Estimates for ideal, clean interfaces

Within ML-estimated r2SCAN+rVV10, FeRh(100) (Pm-3m) on Sr2NI(10-14) (R-3m) (remark: this method failed a lab check: work of separation) is found to have a work of separation of 1.81 J/m².
P63/mmc Na3As(10-10) on Pnma TcP3(100) was studied in ML-estimated r2SCAN+rVV10, where its work of separation equals 0.71 J/m².
Within ML-estimated r2SCAN+rVV10, Lu(0001) (P63/mmc) on AlP(110) (F-43m) (remark: this method failed a lab check: work of separation) is found to have a work of separation of 2.34 J/m².
ZrN(100) (Fm-3m) on SrHCl(001) (P4/nmm) was studied in ML-estimated r2SCAN+rVV10 (remark: this method failed a lab check: work of separation), where its work of separation equals 0.44 J/m².